Estimates from a network trained on simulations for known or invented materials.

- O6SSc2 (Pbcn): ML-HSE optical permittivity ε_opt 3.73
- Cd3P8Si4Zn (Cc): ML-HSEsol optical permittivity ε_opt 9.1
- Ca4OP2 (I4/mmm): ML-HSE optical permittivity ε_opt 6.28
- Mg2TiZnCu2S6 (Cmm2): ML-r2SCAN and r2SCAN+rVV10 optical permittivity ε_opt 6.61
- TlBiO3 (Pnma): ML-HSE optical permittivity ε_opt 6.39
- Gd9Nb2O21V (C2/c): ML-HSE optical permittivity ε_opt 4.19
- AuInSiTe4 (P-1): ML-r²SCAN optical permittivity ε_opt 10.0
- CaMoO6Zn2 (C2/c): ML-HSE optical permittivity ε_opt 3.97
- Al2CrF9 (P-3c1): ML-r²SCAN electronic dielectric permittivity ε_el (r2SCAN meta-GGA) 2.16
- Sr9La2Be3O15 (P-1): ML-r²SCAN optical permittivity ε_opt 3.59
- La4Sb5Te3O24 (P1): ML-r2SCANh optical permittivity ε_opt 4.18
- AlW4S8 (F-43m): ML-HSE optical permittivity ε_opt 9.3
- AsO4Pr (I4_1/amd): ML-r²SCAN electronic dielectric permittivity ε_el (r2SCAN meta-GGA) 3.32
- Al3Se3I (Pnma): ML-r2SCAN and r2SCAN+rVV10 optical permittivity ε_opt 5.04
- AlCuSTe (Cc): ML-r2SCAN and r2SCAN+rVV10 optical permittivity ε_opt 7.39
- AlIn2P3 (C2/m): ML-r²SCAN electronic dielectric permittivity ε_el (r2SCAN meta-GGA) 8.8
- FrK2Cu3P2 (R-3m): ML-r²SCAN electronic dielectric permittivity ε_el (r2SCAN meta-GGA) 6.72
- NdRbTe2 (R-3m): ML-HSE optical permittivity ε_opt 5.72
- AgCoPdO4 (Imma): ML-HSE optical permittivity ε_opt 8.6
- S3SnSr2Te (Ama2): ML-r2SCAN and r2SCAN+rVV10 optical permittivity ε_opt 5.38
- Ba3Br9CaP3 (R-3c): ML-PBEsol+U optical permittivity ε_opt 3.95
- SSeTh (C2/m): ML-r²SCAN electronic dielectric permittivity ε_el (r2SCAN meta-GGA) 7.30
- RuTa2O7F (Cmmm): ML-HSE optical permittivity ε_opt 7.56
- AuBa6Ga2I9 (P2_1): ML-r²SCAN optical permittivity ε_opt 4.96
- KYPaBiO6 (P-1): ML-r²SCAN optical permittivity ε_opt 4.28
- FeO6PuRa2 (Fm-3m): ML-r2SCAN+U and HSE06 optical permittivity ε_opt 5.25
- GeNa2O4Zn (Pna2_1): ML-HSE06, on the structure from r2SCAN electronic contribution to the relative permittivity at the HSE06 level 2.67
- Se4SiTl4 (C2/c): ML-HSE optical permittivity ε_opt 8.3
- Sr7AlRhN4O8 (Pmm2): ML-r²SCAN optical permittivity ε_opt 4.67
- C8N8Ni2Ti (I4/mcm): ML-r²SCAN optical permittivity ε_opt 3.25
- CdIn4P4S (R3m): ML-r2SCAN and r2SCAN+rVV10 optical permittivity ε_opt 8.7
- YAsO4 (I41/amd): ML-r²SCAN optical permittivity ε_opt 3.33